Predictions of a model fitted to DFT for real and hypothetical materials (not simulated directly):

With an ML model of the study of adsorption in HSE06+D4 (starting from r²SCAN's structures), we obtain for the (103) BeNa₂S₄Si surface (I-4, tetragonal) a ΔE_ads(COOH) at the HSE06-D4 level of -0.24 eV.
With ML-r2SCAN, we obtain for Zr6Ag3P8 (Pm) a predicted band-gap energy of 0.00 eV.
Calculations on the Cu-Tl-Sc compound CuTl₂Sc₃ (Immm, orthorhombic) with ML-r2SCAN yield a K_0 of 77 GPa.
With ML-r²SCAN+U, we obtain for Dy₂HfNiO₆ (R-3, rhombohedral) a modulus of rigidity of 73 GPa.
With ML-r²SCAN+rVV10, we obtain for amorphous B/Al/Ti-doped SiO2 (10 cation % B, 9 cation % Al and 5 cation % Ti) (remark: a learned potential made the glass) a mass density of 2.25 g cm⁻³.
With ML-r2SCAN, we obtain for the In_La + La_In antisite pair in La-In compound La₂In (P6₃/mmc, hexagonal) (charge: 0) an E_f (close antisite pair) of 1.39 eV.
With ML-r²SCAN with hybrid band edges, we obtain for a-Hf₀.₇Ta₀.₃O₂.₁₅/single-layer MoS₂ (remark: a learned potential made the glass; this method failed a lab check) an electron tunneling barrier of 1.83 eV.
Calculations on K₅LaSe₁₀Sn₄Te₄ (P4/nbm, tetragonal) with ML-r²SCAN+rVV10 yield an effective mass of electrons of 0.54 m_e.
Calculations on nickel molybdenum oxide (NiMo₂O₇) (Pa-3, cubic) with ML-r2SCAN yield an E_f of -1.87 eV atom⁻¹.
With ML-r2SCAN, we obtain for Re3PdCr2 (P-42m) a K_0 of 262 GPa.
With ML-r²SCAN+rVV10, we obtain for melt-quenched amorphous Ge₀.₂₄As₀.₁₄Te₀.₆₂ (remark: a learned potential made the glass) a formation energy of 0.08 eV atom⁻¹.
With ML-r²SCAN+rVV10, we obtain for melt-quenched amorphous Hf₀.₆₇Te₀.₁₇Mg₀.₁₆O₁.₈₄ (remark: a learned potential made the glass) a mass density of 7.93 g cm⁻³.
With an ML model of a dielectric-dependent hybrid with spin–orbit coupling, we obtain for BiAl0.75Sc0.25O3/NaSbO3 on KTaO3(001) (remark: this method failed a lab check) a conduction band offset (second layer relative to the first layer) of -1.37 eV.
Calculations on the Ir_Ag + Ag_Ir antisite pair in Ag-Ir compound AgIr₂ (P2₁/c, monoclinic) (charge: 0) with ML-r2SCAN yield an E_f (close antisite pair) of 0.57 eV.
With ML-r2SCAN, we obtain for the GaSb(001)/Hf interface an interface energy E_int of 0.00 J/m2.
With ML-DD-RSH-CAM with spin-orbit coupling, we obtain for AsNaO₆Te (P312, trigonal) a predicted band-gap energy of 6.98 eV.